Rough figures, taken from calculations and perturbed at random

Q: What does approximate HSE06 give for the Sr-Ta pair (Sr(Hf)–Ta(Hf)) in baddeleyite-type HfO₂ (remark: the host may rearrange around Sr_Hf–Ta_Hf(+1))?
A: The donor level (1+/0) above Ev is 0.64 eV.

Task: estimate the approximate HSE06 result for the In-Mn pair (In(Ga)–Mn(Ga)) in alpha-GaN.
Answer: double donor level (2+/1+) above Ev 0.33 eV